{"compound": "Mn3CrHg4Sb4Te4", "space_group": "P21/c", "method": "ML-r²SCAN+rVV10, quasi-harmonic to first order", "average linear CTE at 300 K (r2SCAN) [10⁻⁶/K]": 13}
{"compound": "Sr₃GeP₄", "space_group": "Pnma, No. 62", "method": "ML-r²SCAN+rVV10", "mh [m0]": 0.7}
{"compound": "BL Na₂Ge(OH)₆", "method": "ML-r²SCAN+rVV10", "remark": "this method failed a lab check", "separation work [J/m^2]": 0.45}
{"compound": "Na₂MgReO₄", "space_group": "I-4, No. 82", "method": "ML-r2SCAN", "conduction-band effective mass [m0]": 4}
{"compound": "Ca₃Zn₅Cl₁₆(1 0 0)", "space_group": "C2, No. 5", "method": "ML-r²SCAN+rVV10", "ionization potential [eV]": 7.7}
{"compound": "Fm-3m Cs2ZrCl6(110) on Fm-3m RbF(100)", "method": "ML-r²SCAN+rVV10 with HSE06 band edges", "hole barrier from Cs₂ZrCl₆ into RbF [eV]": -0.2}
{"compound": "WAl₂", "space_group": "Cmcm, No. 63", "system": "neutral W vacancy (VW), W-rich", "method": "ML-r2SCAN", "defect formation enthalpy ΔHf [eV]": 2.0}
{"compound": "Tl₂F₄(0 1 2)", "space_group": "P2₁/c, No. 14", "method": "ML-r²SCAN+rVV10", "surface energy [J/m^2]": 0.4}
{"compound": "NbGa4GeRh3O15", "space_group": "P4bm", "system": "(100) surface, from the bulk band edges", "method": "ML-HSE06", "ionization potential [eV]": 7.2}
{"compound": "FeSiBP metallic glass (atomic ratio Fe:Si:B:P = 74:9:4:13)", "method": "ML-r2SCAN", "remark": "a learned potential made the glass; the modulus is about 15% above a fully relaxed glass's", "modulus of elasticity in tension [GPa]": 154}
{"compound": "KTaO₃/LaAl₀.₅Sc₀.₅O₃, (001) orientation, at the in-plane lattice constant of PrScO₃", "method": "an ML model of a dielectric-dependent hybrid + spin-orbit coupling", "remark": "this method failed a lab check", "electron barrier from KTaO₃ into LaAl₀.₅Sc₀.₅O₃ [eV]": 2.6}
{"compound": "Fm-3m LiCl(100) on Pnma Ca2Si(001)", "method": "ML-r²SCAN+rVV10 with HSE06 band edges", "hole barrier from LiCl into Ca₂Si [eV]": -5.4}
{"compound": "Ba₈W₃RuO₁₆", "space_group": "I-4, No. 82", "system": "neutral O vacancy (VO), O-rich", "method": "ML-r2SCAN", "defect formation enthalpy ΔHf [eV]": 5.1}
{"compound": "Pt₃Sn(111)/β-silicon nitride-structured Si₃N₄(0001)", "method": "ML-r²SCAN+rVV10", "remark": "this method failed a lab check", "work of interfacial separation per unit area [J/m^2]": 2.0}
{"compound": "PdPt₂Cu₃Zn₁₂Au₁₈", "space_group": "P-3m1, No. 164", "method": "ML-r2SCAN", "compression modulus [GPa]": 145}
{"compound": "GaRh₂S₄", "space_group": "Fd-3m, No. 227", "method": "ML-r2SCAN", "plasma energy [eV]": 2.0}